hexagonal WS2(0001)/cubic ScPt3(111), coincidence cell 3; ML-r2SCAN+rVV10 (remark: this method failed a lab check); work of separation 1.15 J/m²